Learned estimates of DFT results (not simulated directly):

formula & space group & method & formation enthalpy [eV atom⁻¹] \\
\hline
Sr2ZnNbO6 & C2/m, no. 12 & ML-r2SCAN & -2.68 \\
Rb3Ag2HCl8 & P2_1/c, no. 14 & ML-r2SCAN+rVV10 & -1.32 \\